Surrogate-model predictions:

crystal & space group & case & method & remark & result \\
\hline
zirconium trialuminide & Pm$\bar{3}$m & (111) facet & ML-r²SCAN & - & vacuum work function 4.38 eV \\
PdGa$_5$/CdZnTe$_2$(110) metal-semiconductor junction & - & - & ML-r²SCAN with HSE06 band edges & this method failed a lab check & n-type SBH 0.62 eV \\